ML-r²SCAN+rVV10 predicts that K3Y2US6 (space group C2/m) has a CBM effective mass of 0.57 m_0.

ML-r²SCAN+rVV10 predicts that amorphous Mg57Si43 oxynitride with 21% N (remark: a learned potential made the glass) has a ΔEf of -2.58 eV per atom.

ML-DFT-r2SCAN gives crystalline Zr3ScC4 on amorphous HfSiO4 (remark: a learned potential made the glass) a work of separation with slabs frozen at the interface geometry of 2.72 J m⁻².

ML-r²SCAN with HSE06's shift gives a-SiAlON (28.2 at.% Si, 11.5 at.% Al, 33.1 at.% O and 27.1 at.% N) (remark: a learned potential made the glass; this method failed a lab check) an estimated optical gap E_opt from Tauc extrapolation of 5.28 eV.